ordered MgS0.25Se0.75 (P-43m), Mg and S on each other's sites, charge: 0
functional: ML-r2SCAN+rVV10
formation energy of a pair of neighbouring anti-site defects: 7.97 eV

F-43m AlP(110) on I41/a SrWO4(001)
functional: ML-r2SCAN+rVV10 with HSE06 band edges
VBO (film relative to the substrate): 3.47 eV